The following values are all machine-learning estimates of the named functional's results, rather than calculations or measurements. Some random noise has been added.

In the case of zinc-blende AlAs with one Zn atom in an interstitial position sitting right next to O substituting for As, the pairing energy (isolated neutral defects minus neutral pair, positive if bound) from ML-estimated HSE06 is 0.91 eV.
For the Ca(001)-on-aluminium diboride-type ScB2(10-11) interface carrying 0.88 ML of Ti (remark: not checked against measurements), the interfacial work of separation (both surfaces relaxed, impurity retained by the one that binds it more strongly) at the ML-estimated r2SCAN level of theory is 1.5 J/m².
Applied to a vacancy whose nearest neighbours include one Zn and two C in Ge (remark: all defects neutral), ML-estimated HSE06 gives the total cluster binding energy as about 0.7 eV.
For reference, the ML-estimated r2SCAN+rVV10 separation energy per unit area (after relaxation, impurity kept on the side that minimizes the energy) for an overlayer of W(110) on Ti-ended Mn5Si3-type Ti5Si3(0001) with Cr impurities at 6.3e14 cm⁻² at the buried interface (remark: this method has passed no lab check, and failed one on pairs that react) is about 4.7 J/m2.
The ML-estimated r2SCAN functional places the interfacial segregation energy (energy at the preferred interface site, taking the semiconductor interior as zero) for the Na/SiGe(110) heterointerface hosting an interstitial Cu atom (remark: an idealized interface) at about -1.1 eV.
Using ML-estimated r2SCAN, we find that the dopant segregation energy (positive if the dopant prefers the semiconductor interior to every interface site) for the Ti/Si(001) interface with Al at an interstitial site (remark: an idealized interface) is -2.2 eV.
The ML-estimated HSE06 number for the pair dissociation energy (energy needed to split the neutral pair into isolated neutral defects) of one Mn atom in an interstitial position immediately neighbouring Cl on the O sublattice in SnO (P4/nmm) is about 0.38 eV.
Note on the N_O substitutional defect directly beside the Pt interstitial in ZrSiO4: binding energy (energy released when two neutral defects form a neutral pair) with ML-estimated HSE06 is 4.8 eV.
We report the ML-estimated r2SCAN+rVV10 relaxed film-substrate work of separation for the NiAl(110)-on-LaAlO3(10-10) (rhombohedral perovskite structure) interface carrying Cl at 11.4 atoms per nm² (remark: this method failed a lab check: a work of adhesion's change between two substrates) as 0.8 J/m².
The short answer is that the ML-estimated r2SCAN interfacial dopant segregation energy for the Zr_i defect at the NbB2 (AlB2 type)/Si(110) interface (remark: an idealized interface) is -2.3 eV.
The entry for a defect pair in AlAs (F-43m) with a single Se atom replacing As next to the O_i defect records the ML-estimated HSE06 pair stabilization energy (energy saved by combining two neutral defects into a neutral complex) as 1.6 eV.
Within the ML-estimated r2SCAN approximation, the segregation energy per atom (most stable interface position minus a position inside the semiconductor) for one F atom in an interstitial position at the interface of BaGe6 (relaxed from COD 4341768) on Si(001) (remark: an idealized interface) takes the value -2.79 eV.
The ML-estimated r2SCAN functional places the dopant segregation energy (positive if the dopant prefers the semiconductor interior to every interface site) for an interstitial Au atom where Pt meets SiGe(110) (remark: an idealized interface) at about -2.6 eV.
For one Ba atom in place of a host Ga atom in the first coordination shell of the Ga vacancy in GaN, we find the ML-estimated HSE06 binding energy (energy released when two neutral defects form a neutral pair) to be about 1.8 eV.
ML-estimated r2SCAN interfacial dopant segregation energy for N on a host lattice site where HfSi2 meets Ge(110) (remark: an idealized interface): -2.7 eV.
